Surrogate-model predictions

Task: estimate the ML-estimated HSE06 result for an interstitial Cu atom next to Br at a site normally held by Se in bulk 2H-WSe2.
Answer: binding energy for Br_Se(+1) + Cu_i(+1) → Br_Se–Cu_i(+2) -0.43 eV

Q: What does ML-predicted HSE06 give for the nearest-neighbour configuration of the Mo vacancy and one Te atom in place of a host S atom in 2H-MoS2 in P63/mmc?
A: The stabilization energy of the pair in Te_S(0) + v_Mo(-2) → Te_S–v_Mo(-2) is 1.18 eV.

Q: What does estimated HSE06 give for a nearest-neighbor pair of titanium substituting for hafnium and a Cd_Hf substitution in monoclinic HfO2?
A: The binding energy (positive if they attract) (Cd_Hf(-1) + Ti_Hf(0) → Cd_Hf–Ti_Hf(-1)) is 0.3 eV.

Task: estimate the ML-predicted HSE06 result for the Ba_La-Zn_Al pair in rhombohedral perovskite LaAlO3.
Answer: binding energy (positive if they attract) (Ba_La(0) + Zn_Al(+1) → Ba_La–Zn_Al(+1)) 0.35 eV

Task: estimate the ML-predicted HSE06 result for B on the In site paired with a Ca_In substitution in zinc-blende InP.
Answer: binding energy of the complex formed via B_In(0) + Ca_In(-1) → B_In–Ca_In(-1) 0.18 eV

Task: estimate the ML-estimated HSE06 result for Ba on Si's site next to interstitial Li in diamond cubic Si (remark: shallow levels aren't counted).
Answer: +1/0 ionization level above the VBM 0.6 eV

Q: What does ML-predicted HSE06 give for tin at a silicon site next to an extra, interstitial carbon atom in zinc-blende SiGe (an ordered alloy)?
A: The binding energy evaluated at mid-gap is 0.27 eV.

Q: What does ML-HSE06 give for a nearest-neighbor pair of a Zn atom occupying a Ga site and W on the Ga site in 3C-GaP (remark: shallow levels aren't counted)?
A: The transition level above valence band (+1/0) is 0.89 eV.